a-Ga0.36Al0.24Hf0.21Si0.19O0.868N0.555 | ML-r2SCAN (remark: a learned potential made the glass) | static dielectric constant: 12.5
V8As3P3N2 (P63/mmc, No. 194) | ML-r2SCAN | shear modulus: 113 GPa
diamond(110) with a La5Si3 overlayer | ML-r²SCAN with HSE06 band edges (remark: this method failed a lab check) | electron barrier: 4.10 eV
Sb2Te3 (antimony tritelluride) (Ia-3, No. 206) | ML-r²SCAN+D4 | formation energy: -0.06 eV/atom
amorphous Al78Ta12La7Hf3 oxide | ML-r²SCAN with HSE06's shift (remark: a learned potential made the glass; this method failed a lab check) | estimated Tauc gap: 5.38 eV
double perovskite Ca2InNbO6 | ML-r2SCAN | hole mass: 4.2 m_e
amorphous Si89Al11 oxynitride with 35% N | ML-r2SCAN (remark: a learned potential made the glass) | estimated gap with tail states: 3.81 eV
Co(0001) on Ru-ended RuSi(111) (caesium chloride structure) | ML-r²SCAN+rVV10 (remark: this method failed a lab check) | work of separation: 3.71 J/m²
Gd2TiMoO8 (I-4, No. 82) | ML-r2SCAN | static dielectric constant: 17.8
Fe93Zr7 metallic glass | ML-r2SCAN (remark: a learned potential made the glass; the modulus is about 15% above a fully relaxed glass's) | Young's modulus: 139 GPa
LaI2F (P63/mmc, No. 194) | ML-HSE06 | estimated band gap: 3.57 eV
SrZn(CN2)2 (Pbca, No. 61) | ML-r2SCAN | static dielectric constant: 8.4